Compound & Space group & Method & Spin splitting of the conduction band [meV] \\
\hline
orthorhombic Ca$_{11}$La$_2$Mo$_2$C$_2$N$_{16}$ & I2$_1$2$_1$2$_1$ & ML-r²SCAN + spin-orbit coupling & 0.0 \\
hexagonal KBa$_2$AgP$_2$ & P$\bar{6}$m2 & ML-r²SCAN + spin-orbit coupling & 0.0 \\
triclinic BaPmV$_3$AgSe$_3$S$_3$ & P$\bar{1}$ & ML-r²SCAN + spin-orbit coupling & 0.0 \\
hexagonal ErSeF & P$\bar{6}$m2 & ML-r²SCAN + spin-orbit coupling & 0.0 \\
triclinic AuSbCl$_6$ & P$\bar{1}$ & ML-r²SCAN + spin-orbit coupling & 0.0 \\
Ca4Sb2O9 & P-3c1 & ML-r²SCAN + spin-orbit coupling & 0.0 \\
tetragonal Fr$_4$O$_5$S & I4 & ML-r²SCAN + spin-orbit coupling & 0.0 \\
tetragonal RbAg$_3$HfSe$_4$ & P4$_2$/mbc & ML-r²SCAN + spin-orbit coupling & 0.0 \\
B10H11BrClLaO3 & P21 & ML-r²SCAN + spin-orbit coupling & 0.7 \\
BaZr4(PS4)6 & C2/m & ML-r²SCAN + spin-orbit coupling & 0.0 \\
C20H12Cd3N14Ge6 & P-1 & ML-r²SCAN + spin-orbit coupling & 0.0 \\
rhombohedral Rb$_3$TlRe$_4$Te$_{10}$ & R3 & ML-r²SCAN + spin-orbit coupling & 22.4 \\
monoclinic Ge$_{13}$H$_8$Cl$_2$O & C2/c & ML-r²SCAN + spin-orbit coupling & 0.0 \\
monoclinic Pb$_6$Se$_5$S & C2/m & ML-r²SCAN + spin-orbit coupling & 0.0 \\
GePdTeO6 & P-31c & ML-r²SCAN + spin-orbit coupling & 0.0 \\
monoclinic Cs$_2$H$_6$TeO$_6$Br$_2$ & P2$_1$/c & ML-r²SCAN + spin-orbit coupling & 0.0 \\
orthorhombic Cs$_2$(NO$_3$)Br & Imm2 & ML-r²SCAN + spin-orbit coupling & 0.0 \\
monoclinic Cs$_3$HBrCl & P2$_1$/m & ML-r²SCAN + spin-orbit coupling & 0.0 \\
BaPdF5 & P-1 & ML-r²SCAN + spin-orbit coupling & 0.0 \\
monoclinic C$_8$H$_{14}$FN$_3$O$_4$Se & P2$_1$ & ML-r²SCAN + spin-orbit coupling & 0.1 \\
monoclinic KIF$_4$ & C2/c & ML-r²SCAN + spin-orbit coupling & 0.0 \\
trigonal IrOCl & P3m1 & ML-r²SCAN + spin-orbit coupling & 107.2 \\
Rb2SrCd2Se4 & C2/m & ML-r²SCAN + spin-orbit coupling & 0.0 \\
monoclinic C$_{13}$H$_{12}$ClN$_3$O$_3$ & Cc & ML-r²SCAN + spin-orbit coupling & 0.0 \\
triclinic N$_8$H$_{14}$F$_3$PS & P$\bar{1}$ & ML-r²SCAN + spin-orbit coupling & 0.0 \\
cubic Cs$_6$NaTl$_2$P$_3$Br$_{18}$ & Fm$\bar{3}$m & ML-r²SCAN + spin-orbit coupling & 0.0 \\
monoclinic Sr$_2$SiP$_2$ & P2$_1$/c & ML-r²SCAN + spin-orbit coupling & 0.0 \\
triclinic C$_{17}$H$_{21}$FS & P$\bar{1}$ & ML-r²SCAN + spin-orbit coupling & 0.0 \\
monoclinic FrNb(PO$_4$)$_2$ & C2/m & ML-r²SCAN + spin-orbit coupling & 0.0 \\
monoclinic Zn$_2$HfO$_4$ & C2 & ML-r²SCAN + spin-orbit coupling & 0.1 \\
monoclinic (NO)(PF$_6$) & Cc & ML-r²SCAN + spin-orbit coupling & 0.0 \\
SnP2N4 & Pna21 & ML-r²SCAN + spin-orbit coupling & 0.3 \\